Compound & Symmetry & Case & Functional & Remark & Charge-state transition level (+1/0) referenced to the VBM [eV] \\
\hline
ordered Ga$_{0.5}$Al$_{0.5}$As & R3m, No. 160 & iron on the aluminum site & ML-DD-RSH-CAM & further charges may be stable & 0.01 \\
BiSiTe$_{3}$ & R$\bar{3}$, No. 148 & fluorine on the tellurium site & ML-HSE & further charges may be stable & 0.88 \\
ordered Hg$_{0.5}$Mg$_{0.5}$Se & Pna2$_{1}$, No. 33 & selenium-on-mercury antisite defect & ML-r²SCAN+rVV10 with HSE06 band edges & further charges may be stable & 0.55 \\
Rb$_{6}$HCl$_{2}$F$_{3}$ & C2/m, No. 12 & vacancy on the fluorine sublattice & ML-HSE & further charges may be stable & 3.12 \\
TiW$_{2}$O$_{8}$ & C2/c, No. 15 & fluorine on the oxygen site & ML-r²SCAN with HSE06 band edges & further charges may be stable & 3.36 \\
KAcTiO4 & P4/nmm & La on Ac's site & ML-HSE & further charges may be stable & 0.67 \\
Be$_{3}$CdTe$_{4}$ & P$\bar{4}$3m, No. 215 & cadmium-on-tellurium antisite defect & ML-r²SCAN+rVV10 with HSE06 band edges & further charges may be stable & 1.20 \\
TaRuAs & F-43m & Te on As's site & ML-HSE & further charges may be stable & 1.31 \\
Tm$_{6}$UO$_{12}$ & R$\bar{3}$, No. 148 & native oxygen interstitial & ML-HSE & further charges may be stable; 4f levels left out & 0.80 \\
Ga2PAs & P-4m2 & interstitial As & ML-HSE & further charges may be stable & 0.82 \\
BaSnTe$_{2}$ & R$\bar{3}$m, No. 166 & lanthanum on the barium site & ML-HSE & further charges may be stable & 1.66 \\
germanium diselenide (GeSe$_{2}$) & Fdd2, No. 43 & nitrogen on the germanium site & ML-r²SCAN+rVV10 with HSE06 band edges & further charges may be stable & 0.84 \\
diarsenic trisulfide (As$_{2}$S$_{3}$) & P2$_{1}$/c, No. 14 & oxygen on the arsenic site & ML-r²SCAN+rVV10 with HSE06 band edges & further charges may be stable & 0.94 \\
AlK2RbP2 & #72 & interstitial phosphorus & ML-HSE & further charges may be stable & 0.46 \\
ordered In$_{0.5}$Ga$_{0.5}$N & Pna2$_{1}$, No. 33 & nitrogen-on-gallium antisite defect & ML-r²SCAN with HSE06 band edges & further charges may be stable & 1.56 \\
C10H6Br2O4 & P-1 & Br vacancy & ML-HSE & further charges may be stable & 1.32 \\